Surrogate-model predictions

ML-predicted r2SCAN+rVV10 run on hexagonal WN (10-10) on W (110) (Im-3m) finished: work of separation = 3.56 J/m²
ML-predicted r2SCAN+rVV10 run on Fm-3m Pd(100) on Cmcm AgCuS(110) (remark: this method failed a lab check: work of separation) finished: work of separation = 2.51 J/m²
ML-predicted r2SCAN+rVV10 run on orthorhombic YGe (010) on rhombohedral KLaS2 (10-11) (remark: this method failed a lab check: work of separation) finished: work of separation = 0.78 J/m²
ML-predicted r2SCAN+rVV10 run on Im-3m Fe(110) on Pnma CaH2(100) (remark: this method failed a lab check: work of separation) finished: work of separation = 2.17 J/m²
ML-predicted r2SCAN+rVV10 run on hexagonal Ta2GaC (0001) on hexagonal Tm (0001) finished: work of separation = 3.82 J/m²
ML-predicted r2SCAN+rVV10 run on Fm-3m SrO(100) on Fd-3m C(110) finished: work of separation = 0.61 J/m²
ML-predicted r2SCAN+rVV10 run on hexagonal CoSn (10-10) on cubic ZrN (100) finished: work of separation = 2.39 J/m²
ML-predicted r2SCAN+rVV10 run on hexagonal TaSi2 (0001) on cubic Nb3Pt (111) finished: work of separation = 4.26 J/m²
ML-predicted r2SCAN+rVV10 run on Fm-3m LaMg3(100) on P63/mmc Hf3Al3C5(0001) finished: work of separation = 1.98 J/m²
ML-predicted r2SCAN+rVV10 run on Ca(001) on MgB-ended MgB2(10−14) (aluminium diboride structure) (remark: this method has passed no lab check, and failed one on pairs that react) finished: work of separation = 1.87 J/m²
ML-predicted r2SCAN+rVV10 run on La (111)/VB (111) (CrB structure) interface (remark: this method has passed no lab check, and failed one on pairs that react) finished: work of separation = 3.01 J/m²
ML-predicted r2SCAN+rVV10 run on C2/c Nb2O5(001) on P-3m1 Li2CeP2(10-11) finished: work of separation = 0.56 J/m²
ML-predicted r2SCAN+rVV10 run on rhombohedral KHoS2 (10-14) on cubic KH (110) finished: work of separation = 0.62 J/m²
ML-predicted r2SCAN+rVV10 run on tetragonal TaP (001) on orthorhombic BaSiO3 (001) (remark: this method failed a lab check: work of separation) finished: work of separation = 1.48 J/m²
ML-predicted r2SCAN+rVV10 run on Fe (110)/CaSnO3 (001) (orthorhombic perovskite structure) interface (remark: this method failed a lab check: a work of adhesion's change between two substrates) finished: work of separation = 2.44 J/m²
ML-predicted r2SCAN+rVV10 run on monoclinic TiO (20-1) on hexagonal WSe2 (0001) (remark: this method failed a lab check: work of separation) finished: work of separation = 0.85 J/m²
ML-predicted r2SCAN+rVV10 run on orthorhombic YGe3 (010) on cubic YSb (100) finished: work of separation = 1.4 J/m²
ML-predicted r2SCAN+rVV10 run on hexagonal Zr2InN (0001) on cubic NaH (100) (remark: this method failed a lab check: work of separation) finished: work of separation = 0.9 J/m²
ML-predicted r2SCAN+rVV10 run on orthorhombic WTe2 (001) on cubic CoSi (110) finished: work of separation = 0.62 J/m²
ML-predicted r2SCAN+rVV10 run on tetragonal TiAlN2 (001) [rock salt (100)] on hexagonal ThNi2 (0001) finished: work of separation = 3.49 J/m²
ML-predicted r2SCAN+rVV10 run on rhombohedral SrCN2 (11-20) on hexagonal BN (0001) finished: work of separation = 0.37 J/m²
ML-predicted r2SCAN+rVV10 run on hexagonal WN (10-10) on cubic ScS (100) finished: work of separation = 2.12 J/m²
ML-predicted r2SCAN+rVV10 run on orthorhombic Ga (100) on hexagonal Ti (10-10) finished: work of separation = 3.2 J/m²
ML-predicted r2SCAN+rVV10 run on cubic LaMg2 (100) on cubic ZrRh3 (100) finished: work of separation = 3.76 J/m²